Surrogate-model predictions

Im3̄m Na(110) grown on Pm3̄m TbMg(111) by ML-predicted r2SCAN+rVV10 → work of separation 0.88 J/m²
Fd3̄m NdMg₂(110) grown on Pm3̄m RuAl(100) by ML-predicted r2SCAN+rVV10 → work of separation 4.17 J/m²
P-3m1 ZrSe2(0001) on R-3m RbNdSe2(10-11) by ML-predicted r2SCAN+rVV10 → work of separation 0.25 J/m²
P2₁/m PbTi₃O₇(001) grown on Pmn2₁ Ag₃PSe₄(010) by ML-predicted r2SCAN+rVV10 → work of separation 0.51 J/m²